# Approximate values from a learned model for known or invented materials (not calculations)

[ML-r2SCAN meta-GGA] Na₄PdPtTe₄ (No. 26): high-frequency dielectric constant ε_∞ (r2SCAN) = 10